Surrogate-model predictions

crystal, functional, work of separation [J/m²]
P-6m2 MoP(10-10) on Pm-3m YbIn(111), ML-estimated r2SCAN+rVV10, 2.3